Sb<sub>5</sub>PdS<sub>4</sub> in C2/m, monoclinic was studied in ML-DFT (r2SCAN), where its resistivity times mean free path equals 34.1 ×10⁻¹⁶ Ω m². Within ML-DFT (r2SCAN), WCoPt<sub>2</sub> in Pmmm, orthorhombic is found to have a reflectance (450 nm) of 61.3 %. Ti<sub>4</sub>F<sub>6</sub>N<sub>6</sub>O<sub>6</sub> in R-3, rhombohedral was studied in ML-r2SCAN+rVV10, where its hole density of states mass equals 13.3 m_e. Ag<sub>2</sub>In<sub>2</sub>TeS<sub>3</sub> in C2, monoclinic was studied in ML-r2SCAN+rVV10, where its vibrational free energy (1000 K) equals -467 meV/atom. Sr<sub>3</sub>Al<sub>2</sub>N<sub>4</sub> in Pnna, orthorhombic was studied in ML-hybrid DFT (HSE06), where its reflectance below the gap equals 0.142. BaNb2Ga2Si2 in I4 was studied in ML-DFT (r2SCAN), where its daylight through a 10 nm film equals 24.5 %. AgNbSiS4 in P2/m was studied in ML-r2SCAN+rVV10, where its hydrostatic bulk modulus equals 39 GPa. Within ML-DFT (r2SCAN), Lu<sub>3</sub>Hf<sub>5</sub>ZrMn<sub>4</sub>Pt<sub>3</sub> in Cm, monoclinic is found to have a lowest plasma frequency of 1.33 eV. Within ML-DFT (r2SCAN), Ca<sub>4</sub>Nb<sub>2</sub>Si<sub>10</sub>Sn<sub>5</sub>Os<sub>9</sub> in Cm, monoclinic is found to have a universal anisotropy index of 0.173. MgBaTe<sub>2</sub> in P3m1, trigonal (at 300 K) was studied in ML-r2SCAN+rVV10, where its isochoric heat capacity equals 1.03 MJ/(m³ K). Y<sub>5</sub>ReBi<sub>3</sub> in P-62m, hexagonal was studied in ML-r2SCAN+rVV10, where its resistivity times mean free path along best axis equals 29.9 ×10⁻¹⁶ Ω m². MgTi<sub>2</sub>V<sub>6</sub>ZnCr<sub>2</sub>O<sub>24</sub> in R3c, rhombohedral was studied in ML-r2SCAN+U and HSE06, where its largest shear d equals 3.7 pC/N.